Surrogate-model predictions

Within ML-predicted r²SCAN+rVV10, the hexagonal Nb2GaC(0001)/rhombohedral Sb2Te2Se(0001) interface (remark: this method failed a lab check: work of separation) is found to have a work of separation W_sep of 2.48 J m⁻². P63/mmc Lu(10-11) on P6/mmm TiB2(10-11) was studied in ML-predicted r²SCAN+rVV10, where its work of separation W_sep equals 3.41 J m⁻². Within ML-predicted r²SCAN+rVV10, the cubic BaMoO3(110)/tetragonal Cu2S(101) interface (remark: this method failed a lab check: work of separation) is found to have a work of separation W_sep of 1.05 J m⁻². the cubic ScSb(100)/orthorhombic PbZrO3(001) interface was studied in ML-predicted r²SCAN+rVV10 (remark: this method failed a lab check: work of separation), where its work of separation W_sep equals 1.28 J m⁻². Within ML-predicted r²SCAN+rVV10, the cubic Mo(110)/monoclinic NdNbO4(22-1) interface (remark: this method failed a lab check: work of separation) is found to have a work of separation W_sep of 1.82 J m⁻². Fm-3m HoN(100) on Fm-3m NaF(100) was studied in ML-predicted r²SCAN+rVV10, where its work of separation W_sep equals 0.55 J m⁻². the tetragonal Cu2ZnGeS4(110)/monoclinic ZrSe3(001) interface was studied in ML-predicted r²SCAN+rVV10, where its work of separation W_sep equals 0.3 J m⁻². the orthorhombic Cr3C2(101)/cubic SmRh(110) interface was studied in ML-predicted r²SCAN+rVV10, where its work of separation W_sep equals 3.24 J m⁻². K(110) on Ti-ended Ti3AlC2(0001) (312 MAX structure) was studied in ML-predicted r²SCAN+rVV10 (remark: this method has passed no lab check, and failed one on pairs that react), where its work of separation W_sep equals 0.85 J m⁻². the hexagonal Re(10-10)/orthorhombic CaSO4(001) interface was studied in ML-predicted r²SCAN+rVV10 (remark: this method failed a lab check: work of separation), where its work of separation W_sep equals 0.65 J m⁻². La(001) on ZrC(001) (rock salt type) was studied in ML-predicted r²SCAN+rVV10 (remark: this method has passed no lab check, and failed one on pairs that react), where its work of separation W_sep equals 1.98 J m⁻². Within ML-predicted r²SCAN+rVV10, the hexagonal Ti3Al(0001)/cubic HoRh(111) interface is found to have a work of separation W_sep of 3.68 J m⁻².